Machine-learning estimates, not calculations

With estimated r2SCAN+rVV10, we obtain for the Pm-3n V₃Si(110)/R-3 Y₆WO₁₂(01-12) interface (remark: this method failed a lab check: work of separation) a work of separation of 2.65 J/m².
Calculations on the P6₃/mmc LaSeF(10-10)/Fm-3m RbF(100) interface with estimated r2SCAN+rVV10 yield a work of separation of 0.41 J/m².